Machine-learning estimates, not calculations

* monoclinic HfO2, O at an interstitial site next to the O-on-Hf substitution: ML-estimated HSE06 (remark: shallow levels aren't counted) position of the +1/0 level above the VBM 1.29 eV
* bulk 2H-WSe2, first-neighbour pair formed by substitutional Be on the W site and H at an interstitial site: ML-predicted HSE06 Fermi-level-dependent binding energy at the conduction band's bottom 1.43 eV
* wurtzite GaN, mobile interstitial Zr carrying total charge +4: estimated r2SCAN migration energy 1.76 eV
* bulk 2H-MoS2, Cl in place of one S atom next to Ga at a S site: ML-HSE06 complex binding energy for total charge +1 0.24 eV
* C (Fd-3m), nearest-neighbour pair of substitutional O on the C site and Pt at a site normally held by C: ML-estimated HSE06 pair binding energy at total charge +1 3.84 eV
* rhombohedral LaAlO3, N at a site normally held by O as a nearest neighbour of the W-on-Al substitution: estimated HSE06 binding energy (positive if they attract) (Fermi level at the valence band's top) -1.8 eV
* α-quartz SiO2, As_O substitution paired with a nitrogen atom occupying an oxygen site: surrogate HSE06 (remark: shallow levels aren't counted) E(+1/0) − E_VBM 2.87 eV
* wurtzite AlN, Hf_Al-Mn_Al pair: estimated HSE06 (remark: shallow levels aren't counted) ε(+3/+2) − E_V 0 eV
* monoclinic ZrO2 (P21/c), Ti in place of one Zr atom paired with a C interstitial: ML-predicted HSE06 (remark: shallow levels aren't counted) transition level for +1/0 relative to the VBM 2.95 eV
* 4H-SiC (P63mc), Co on Si's site next to Ti on Si's site: surrogate HSE06 association energy for Co_Si(-1) + Ti_Si(0) → Co_Si–Ti_Si(-1) 0.26 eV
* zinc-blende GaAs, Ag_Ga-Cl_As pair: ML-predicted HSE06 binding energy (positive if they attract) (Fermi level at the valence band's top) 1.13 eV
* Ti (P63/mmc), Sr migration by the vacancy mechanism, hcp, on Ti's site, paired with a vacancy of Ti: ML-predicted r2SCAN kinetic barrier to long-range diffusion 1.19 eV
* zinc-blende SiGe, P_Si-Zn_Si pair, an ordered alloy: ML-predicted HSE06 binding energy, neutral complex from neutral partners 1.41 eV
* zinc-blende AlAs, Na on the Al sublattice and Li at an interstitial site on neighbouring sites: estimated HSE06 pair binding energy for a Fermi level at mid-gap 1.06 eV
* tungstenite (WS2) (P63/mmc), Cl_S-Sn_W complex: ML-estimated HSE06 binding energy, neutral complex from neutral partners 1.78 eV
* β-Si3N4 (P63/m), single Fe atom replacing Si as a nearest neighbour of the N monovacancy: ML-HSE06 binding energy (positive if they attract) (Fe_Si(-1) + v_N(0) → Fe_Si–v_N(-1)) 2.55 eV